{"formula": "I-42d CuGaS2(110) on Cmcm Ta3N5(001), fit 3", "xc": "ML-r²SCAN+rVV10 with HSE06 band edges", "valence-band edge of CuGaS2 above that of Ta3N5 [eV]": 0.73}
{"formula": "triclinic CaGe2O5(010)/monoclinic ZnAs2(100) interface", "xc": "ML-r²SCAN+rVV10 with HSE06 band edges", "valence-band edge of CaGe2O5 above that of ZnAs2 [eV]": -3.90}
{"formula": "trigonal BaMg2Sb2(0001)/tetragonal Y2Ge2O7(001) interface", "xc": "ML-r²SCAN+rVV10 with HSE06 band edges", "valence-band edge of BaMg2Sb2 above that of Y2Ge2O7 [eV]": 4.64}
{"formula": "rhombohedral RbDyO2(0001)/rhombohedral Al2O3(0001) interface", "xc": "ML-r²SCAN+rVV10 with HSE06 band edges", "remark": "4f levels left out", "valence-band edge of RbDyO2 above that of Al2O3 [eV]": 2.59}
{"formula": "B1 LiF(100)/cubic Cs2PbCl6(111) interface", "xc": "ML-r²SCAN+rVV10 with HSE06 band edges", "valence-band edge of LiF above that of Cs2PbCl6 [eV]": -1.44}
{"formula": "t-HfO2(100)/rhombohedral InSe(0001) interface", "xc": "ML-r²SCAN+rVV10 with HSE06 band edges", "valence-band edge of HfO2 above that of InSe [eV]": -1.14}
{"formula": "hexagonal MoSe2(0001)/cubic antiperovskite Sr3BiN(110) interface", "xc": "ML-r²SCAN+rVV10 with HSE06 band edges", "valence-band edge of MoSe2 above that of Sr3BiN [eV]": -1.13}
{"formula": "F-43m AlP(100) on Pnma Sr2Ge(100)", "xc": "ML-r²SCAN+rVV10 with HSE06 band edges", "valence-band edge of AlP above that of Sr2Ge [eV]": -1.13}
{"formula": "Immm LiC(112) on Fm-3m PbS(110)", "xc": "ML-r²SCAN+rVV10 with HSE06 band edges", "valence-band edge of LiC above that of PbS [eV]": -2.63}
{"formula": "I4/mmm La2O2Te(102) on P-3m1 CaMg2As2(10-11)", "xc": "ML-r²SCAN+rVV10 with HSE06 band edges", "valence-band edge of La2O2Te above that of CaMg2As2 [eV]": -0.50}
{"formula": "tetragonal NdOBr(001)/cubic InSb(100) interface", "xc": "ML-r²SCAN+rVV10 with HSE06 band edges", "remark": "4f levels left out", "valence-band edge of NdOBr above that of InSb [eV]": -3.46}
{"formula": "C2/c BiVO4(110) on Fm-3m ZrO2(110), fit 2", "xc": "ML-r²SCAN+rVV10 with HSE06 band edges", "valence-band edge of BiVO4 above that of ZrO2 [eV]": 0.29}
{"formula": "R-3m KErS2(0001) on Fd-3m Si(111)", "xc": "ML-r²SCAN+rVV10 with HSE06 band edges", "remark": "4f levels left out", "valence-band edge of KErS2 above that of Si [eV]": 0.10}
{"formula": "P42/nmc ZrO2(001) on Ia-3 Lu2O3(110)", "xc": "ML-r²SCAN+rVV10 with HSE06 band edges", "valence-band edge of ZrO2 above that of Lu2O3 [eV]": -0.57}
{"formula": "cubic MgS(100)/calcium ferrite-type SrIn2O4(001) interface", "xc": "ML-r²SCAN+rVV10 with HSE06 band edges", "valence-band edge of MgS above that of SrIn2O4 [eV]": 1.35}
{"formula": "R-3m BaSiF6(10-10) on P4/nmm AgLaOS(001), fit 3", "xc": "ML-r²SCAN+rVV10 with HSE06 band edges", "valence-band edge of BaSiF6 above that of AgLaOS [eV]": -5.86}
{"formula": "orthorhombic CaTiO3(010)/tetragonal AgLaOS(001) interface", "xc": "ML-r²SCAN+rVV10 with HSE06 band edges", "valence-band edge of CaTiO3 above that of AgLaOS [eV]": -1.65}
{"formula": "tetragonal AuI(001)/cubic ThO2(110) interface", "xc": "ML-r²SCAN+rVV10 with HSE06 band edges", "valence-band edge of AuI above that of ThO2 [eV]": 0.92}
{"formula": "rhombohedral Cs2O(10-14)/rhombohedral RbSmSe2(0001) interface", "xc": "ML-r²SCAN+rVV10 with HSE06 band edges", "remark": "4f levels left out", "valence-band edge of Cs2O above that of RbSmSe2 [eV]": 0.60}
{"formula": "cubic BaF2(110)/tetragonal CuGaS2(101) interface", "xc": "ML-r²SCAN+rVV10 with HSE06 band edges", "valence-band edge of BaF2 above that of CuGaS2 [eV]": -3.87}
{"formula": "orthorhombic Sb2S3(100)/rhombohedral YOF(0001) interface", "xc": "ML-r²SCAN+rVV10 with HSE06 band edges", "valence-band edge of Sb2S3 above that of YOF [eV]": 1.75}
{"formula": "tetragonal LaOF(100)/rhombohedral NaInSe2(01-12) interface", "xc": "ML-r²SCAN+rVV10 with HSE06 band edges", "valence-band edge of LaOF above that of NaInSe2 [eV]": -0.38}
{"formula": "tetragonal Ba4As2O(001)/orthorhombic CsCuO(100) interface", "xc": "ML-r²SCAN+rVV10 with HSE06 band edges", "valence-band edge of Ba4As2O above that of CsCuO [eV]": 1.03}
{"formula": "tetragonal MgF2(100)/cubic GaAs(110) interface", "xc": "ML-r²SCAN+rVV10 with HSE06 band edges", "valence-band edge of MgF2 above that of GaAs [eV]": -6.65}
{"formula": "cubic ScN(100)/hexagonal Ba4Ta2O9(10-10) interface, fit 2", "xc": "ML-r²SCAN+rVV10 with HSE06 band edges", "valence-band edge of ScN above that of Ba4Ta2O9 [eV]": 1.92}
{"formula": "orthorhombic Sr3As4(010)/tetragonal CdAs2(110) interface", "xc": "ML-r²SCAN+rVV10 with HSE06 band edges", "valence-band edge of Sr3As4 above that of CdAs2 [eV]": 0.10}
{"formula": "cubic SrO(100)/tetragonal CuAlS2(110) interface", "xc": "ML-r²SCAN+rVV10 with HSE06 band edges", "valence-band edge of SrO above that of CuAlS2 [eV]": -0.98}
{"formula": "cubic PbTe(110)/cubic SrTiO3(110) interface", "xc": "ML-r²SCAN+rVV10 with HSE06 band edges", "valence-band edge of PbTe above that of SrTiO3 [eV]": 2.49}
{"formula": "F-43m GaAs(110) on Fm-3m Li2Se(111), fit 3", "xc": "ML-r²SCAN+rVV10 with HSE06 band edges", "valence-band edge of GaAs above that of Li2Se [eV]": 0.19}
{"formula": "orthorhombic SrCO3(101)/orthorhombic Bi2SiO5(100) interface", "xc": "ML-r²SCAN+rVV10 with HSE06 band edges", "valence-band edge of SrCO3 above that of Bi2SiO5 [eV]": -0.07}
{"formula": "trigonal CaI2(0001)/cubic GaAs(100) interface, fit 2", "xc": "ML-r²SCAN+rVV10 with HSE06 band edges", "valence-band edge of CaI2 above that of GaAs [eV]": -2.52}
{"formula": "tetragonal Sr3Ti2O7(001)/cubic ZnSe(110) interface", "xc": "ML-r²SCAN+rVV10 with HSE06 band edges", "valence-band edge of Sr3Ti2O7 above that of ZnSe [eV]": -1.43}